Estimated by a model fitted to DFT

Q: What does ML-estimated r2SCAN+rVV10 give for Ru (10-11)/CaSb2O6 (11-20) (remark: this method failed a lab check: work of separation)?
A: The work of separation is 2.82 J/m².

Task: estimate the ML-estimated r2SCAN+rVV10 result for TiSi2 (010) [Cmcm]/Bi4Si3O12 (100) (remark: this method failed a lab check: work of separation).
Answer: work of separation 1.71 J/m²

Task: estimate the ML-estimated r2SCAN+rVV10 result for ZrB2 (10-11)/Na3OCl (100) (remark: this method failed a lab check: work of separation).
Answer: work of separation 1.5 J/m²

Task: estimate the ML-estimated r2SCAN+rVV10 result for Ti2AlC (0001)/LaMg3 (110).
Answer: work of separation 2.73 J/m²

Q: What does ML-estimated r2SCAN+rVV10 give for LaSn3 (100)/NaRhO2 (10-14) (remark: this method failed a lab check: work of separation)?
A: The work of separation is 1.9 J/m².

Q: What does ML-estimated r2SCAN+rVV10 give for Ru2B3 (10-10)/cubic GeTe (110) (remark: this method failed a lab check: work of separation)?
A: The work of separation is 1.78 J/m².

Q: What does ML-estimated r2SCAN+rVV10 give for Ir(111) on TiAl-ended Ti3AlN(001) (antiperovskite structure) (remark: this method has passed no lab check, and failed one on pairs that react)?
A: The work of separation is 5.02 J/m².

Q: What does ML-estimated r2SCAN+rVV10 give for Cmcm CrB(010) on P-3m1 Ge2Sb2Te5(0001) (remark: this method failed a lab check: work of separation)?
A: The work of separation is 2.01 J/m².

Q: What does ML-estimated r2SCAN+rVV10 give for TaP (101)/HoRh (110)?
A: The work of separation is 3.35 J/m².

Q: What does ML-estimated r2SCAN+rVV10 give for Fm-3m MgS(100) on Pm-3m SrZrO3(100)?
A: The work of separation is 0.94 J/m².

Q: What does ML-estimated r2SCAN+rVV10 give for LaZn5 (0001)/K2S (111) (remark: this method failed a lab check: work of separation)?
A: The work of separation is 0.75 J/m².

Q: What does ML-estimated r2SCAN+rVV10 give for TcP3 (100)/Ca4As2O (001)?
A: The work of separation is 0.87 J/m².

Q: What does ML-estimated r2SCAN+rVV10 give for NiB (110)/Ni2B (101)?
A: The work of separation is 4.23 J/m².

Q: What does ML-estimated r2SCAN+rVV10 give for Nb5Te4 (110)/LiPb (11-20)?
A: The work of separation is 0.6 J/m².

Task: estimate the ML-estimated r2SCAN+rVV10 result for NiGe (001)/Rb2PtCl6 (100) (remark: this method failed a lab check: work of separation).
Answer: work of separation 0.32 J/m²

Task: estimate the ML-estimated r2SCAN+rVV10 result for I4/mmm Na3PaF8(110) on I-42m Cu2HgGeS4(110).
Answer: work of separation 0.6 J/m²